Ta2VB2 (P4/mbm), (310) surface; ML-r2SCAN meta-GGA; work function 4.3 eV
zinc oxide (P6$_3$mc, hexagonal), missing O atom, in the growth that favours it most; ML-r2SCAN with HSE06 band edges (remark: further charges may be stable); formation energy with the Fermi level at midgap 0.2 eV
WMo$_2$C$_3$ (P$\bar{6}$m2, hexagonal); ML-r2SCAN meta-GGA; estimated energy band gap 0.0 eV
NaAlB$_4$C$_4$ (P2$_1$/c, monoclinic); ML-r2SCAN meta-GGA; bulk elastic modulus 138 GPa
NiO$_5$ (Cmcm, orthorhombic); ML-rev-vdW-DF2; formation energy from the elements -0.3 eV/atom
In$_3$TaO$_7$ (P$\bar{1}$, triclinic); ML-HSE06 hybrid DFT; estimated energy band gap 3.5 eV
monoclinic BiSe$_2$(10$\bar{1}$) covered by NaCl-type TbAs(100); ML-r2SCAN+rVV10 with HSE06 band edges (remark: this method failed a lab check; 4f levels left out); Schottky barrier height for electrons 0.2 eV
Zn$_2$FeInTi$_2$(PO$_4$)$_6$ (R3, rhombohedral); ML-r2SCAN+U; formation energy from the elements -2.5 eV/atom
amorphous Sb22Ge78; ML-r2SCAN with HSE06's shift (remark: a learned potential made the glass; this method failed a lab check); estimated Tauc-plot optical bandgap 0.3 eV
FeCo$_4$Bi$_3$Ir$_6$Ru$_2$O$_{24}$ (R3, rhombohedral); ML-r2SCAN+U; valence-band hole effective mass 4 m0
SiIr$_4$As$_3$ (P$\bar{4}$3m, cubic), (3 3 1) face; ML-r2SCAN meta-GGA; surface energy γ 0.9 J/m²
GdTiSi (I4/mmm, tetragonal), (0 0 1) face; ML-r2SCAN meta-GGA; r2SCAN-calculated hydrogen adsorption energy ΔE_H -0.4 eV